Machine-learning estimates, not calculations

ML-HSE06 predicts that the nearest-neighbour pair of P occupying one Hf site and a single F interstitial in hafnon, HfSiO4 (remark: shallow levels aren't counted) has a position of the +2/+1 level above the VBM of 0.49 eV.
surrogate r2SCAN predicts that As_C + V_C complex [+1] in SiC (4H) has a migration energy of 5.41 eV.